ML estimates:

formula & space group & case & functional & remark & result \\
\hline
diamond(001)/MgLa interface & - & - & ML-r2SCAN with HSE06 band edges & this method failed a lab check & electron barrier 4.4 eV \\
Ti & P63/mmc & dilute Ni solute & ML-DFT (r2SCAN) & - & heat of solution from its element 0.3 eV \\
InTe(100)/monoclinic HfZrO₄(001) [ferroelectric hafnia (100)] stack & - & - & ML-r2SCAN+rVV10 with HSE06 band edges & this method failed a lab check & electron barrier 1.8 eV \\
Sc2NiIn8 & P4/mmm & - & ML-DFT (r2SCAN) & - & formation energy -0.3 eV/atom \\